A fitted model's guesses for possibly hypothetical materials

RuMgSr₃O₃ [Fm3̄m, No. 225] / ML-r²SCAN+rVV10 / shear modulus: 54 GPa
As4S3 [P213] / ML-HSE06 / estimated bandgap energy: 3.04 eV
Hg₂ZnS₃ [Imm2, No. 44] / ML-r²SCAN+rVV10 (remark: without LO-TO splitting) / maximum zone-center phonon frequency (no LO-TO splitting): 306 cm⁻¹
C₈H₁₆O₅Sn [C2/c, No. 15] / ML-r²SCAN+rVV10 / hole effective mass mp*: 6.3 mₑ
a-LaYTiOx (La:Y:Ti = 48:26:26) / ML-r²SCAN+rVV10 (remark: a learned potential made the glass) / energy of formation ΔEf: -3.70 eV/atom
tetragonal CuInS₂(110) covered by L10 NbIr(100) / ML-r²SCAN+rVV10 (remark: this method failed a lab check) / work of separation W_sep: 2.84 J m⁻²
Sc4SnGeC2 [P-6m2] / ML-r²SCAN / plasma frequency ωp: 4.72 eV
Ag₂Zn₂ZrS₇ [Cc, No. 9] / ML-r²SCAN / isotopically pure average lattice thermal conductivity at 300 K (r2SCAN, BTE): 0.91 W/mK
C₆O₂F₄ [P2₁/c, No. 14], nitrogen incorporated on the carbon sublattice (NC) / an ML model of the study of a defect (r²SCAN+rVV10, against HSE06's band edges) (remark: further charges may be stable) / ΔHf of the defect at EF = E_VBM + Eg/2 in its most favorable growth limit: 2.23 eV
MoMgBa₂O₆ [I4/m, No. 87], (101)-oriented surface, from the bulk band edges / ML-r²SCAN / ionization potential: 4.31 eV
Sn(100)/Li₃PO₄(110) / ML-r²SCAN+rVV10 with HSE06 band edges / φBn: 4.87 eV
CoMg₁₂O₂₀ [I23, No. 197] / ML-r²SCAN+U / shear modulus: 73 GPa
Hg₃Mn₄MgN₂O₆ [Pnma, No. 62] / ML-r²SCAN / estimated bandgap energy: 0.00 eV
MnCoIrSi [F-43m] / ML-r²SCAN / formation enthalpy: -0.56 eV/atom
a-TiTaPbOx (Ti:Ta:Pb = 74:22:4) / ML-r²SCAN+rVV10 (remark: a learned potential made the glass) / Young's modulus (Y): 108 GPa
Ta₃Ti₅Sr₃LiO₂₁ [Cmc2₁, No. 36], (112)-oriented surface / ML-r²SCAN / surface energy γ: 1.18 J m⁻²